Surrogate-model predictions

## monoclinic HfO2, Nb_Hf-Se_O pair
surrogate HSE06 results
remark: shallow levels aren't counted
charge transition level (+1/0) below the conduction band minimum: 2.01 eV

## HfZrO4 (Pc), In_Hf substitution next to an Y_Zr substitution, an ordered alloy
surrogate HSE06 results
binding energy in the neutral charge state: 0.8 eV

## diamond cubic Si (Fd-3m), Te_Si-Mn_i complex
surrogate HSE06 results
pair binding energy at total charge +2: 0.26 eV

## 4H-SiC, Lu_i in the +1 charge state
ML-HSE06 results
migration energy: 1.99 eV